Neural-network predictions for real and hypothetical materials (not first-principles results).

1. Cs2MnGeC6N6 (Fm-3m): ML-r²SCAN+rVV10 G-modulus 13.2 GPa